# ML estimates for real and hypothetical materials (not calculations)

compound  symmetry  system  method  remark  result
Mn3Ni3Ga2(0001)  R3m  -  ML-r2SCAN  -  r²SCAN adsorption energy of F -1.30 eV
Hf(0001) on MgSiN2(100) (β-NaFeO2 structure)  -  -  ML-r2SCAN+rVV10 with HSE06 band edges  -  Schottky barrier Φn 2.45 eV
cubic CdSe(110) on a hexagonal ZnO(10-10) substrate  -  -  ML-r2SCAN+rVV10  this method failed a lab check  W_sep 0.78 J m-2
KNa3Au2Bi2  Pm  Bi interstitial migration, path: the easiest  ML-r2SCAN on a learned potential's paths  -  diffusion energy barrier 0.29 eV
H12C18BrN3Cl2O6  P-1  -  ML-r2SCAN  -  ε∞ (r2SCAN) 3.18
CuNi2Te2  Pnma  neutral Te vacancy, Te-rich  ML-r2SCAN+rVV10  -  formation energy E_f 2.21 eV
non-crystalline S0.73Ge0.17As0.1  -  -  an ML model of a learned potential  -  density (d) 2.43 g/cm^3
C4H12MgNSe5  Cc  Mg diffusion via vacancies, ion charge: 1, path: the easiest  ML-r2SCAN+rVV10 on a learned potential's paths  -  diffusion energy barrier 0.75 eV
a-SiO2/crystalline NbN interface  -  -  ML-r2SCAN  a learned potential made the glass; this method failed a lab check  effective work function 3.53 eV
LiFeV2O7  P21/c  -  ML-r2SCAN+U  -  predicted Eg 2.64 eV
Y2Pt6Ge  C2/m  -  ML-r2SCAN  -  electron-phonon resistivity at 300 K 28.2 μΩ·cm
V3GaN  Cmcm  -  ML-r2SCAN, quasi-harmonic to first order  -  mean linear thermal expansion coefficient at 300 K from r2SCAN 8.2 10⁻⁶/K
bilayer Nb2PdTe6  -  -  ML-r2SCAN+rVV10  this method failed a lab check  work of separation W_sep 0.360 J m-2
Gd8V7O28(PO4)  C2  -  ML-HSE06  -  predicted Eg 4.59 eV
amorphous SiO2/HfO2 with an oxide layer of 50% Bi and 50% Ca  -  -  ML-r2SCAN  a learned potential made the glass; this method failed a lab check; the HfO2 is largely crystalline  change in threshold voltage -0.878 V
Y4Fe3BiO12(10-13)  P31  -  ML-r2SCAN  -  E_vac − E_VBM 5.06 eV